Every entry in this file is a machine-learned estimate of what the listed functional would return, not a calculated or measured result. Some random noise has been added.

We report the estimated HSE06 defect-pair binding energy (all species neutral, positive for attraction) for a defect pair in Si3N4 (P63/m) with Fe substituting for Si next to one H atom in place of a host N atom as 2.6 eV.
The table lists the estimated r2SCAN interfacial dopant segregation energy for a single In atom replacing Ge located at the Ge(001)/CoSi boundary (remark: an idealized interface) as -1.2 eV.
Estimated HSE06 puts the pair binding energy (energy of the isolated neutral defects minus that of the neutral pair) for an empty N lattice site adjacent to Br on the N sublattice in wurtzite GaN at 1.9 eV.
[estimated HSE06] The defect-pair binding energy (all species neutral, positive for attraction) for a complex of Mo substituting for B and the Zn interstitial at nearest-neighbour separation in zinc-blende BAs is about 0.99 eV.
What does estimated HSE06 give for the incremental binding energy (separate cluster and interstitial minus the combined complex, all neutral) of a vacancy decorated with one S on adjacent substitutional sites in Si (Fd-3m) with Cr at an interstitial site attached? 2.56 eV.
For a system consisting of zinc-blende CdTe with the Sc-on-Cd substitution sitting right next to interstitial Mn, the estimated HSE06 binding energy (cost of moving the two defects far apart, all species neutral) is about 1.0 eV.
For Zn occupying one Si site at the SiGe(001) face beneath a layer of NbIr (remark: an idealized interface), the estimated r2SCAN interfacial segregation energy (energy at the preferred interface site, taking the semiconductor interior as zero) is -0.9 eV.
Here the binding energy (neutral pair relative to its separate neutral parts, positive if bound) for Mn at an interstitial site and an extra F atom between lattice sites in adjacent positions in the bulk hexagonal BN lattice is given by estimated HSE06 as 4.1 eV.
The estimated HSE06 prediction for the binding energy of Sr substituting for Ga and Sc substituting for Ga on neighbouring sites in wurtzite GaN (remark: all defects neutral) is about 0.4 eV.
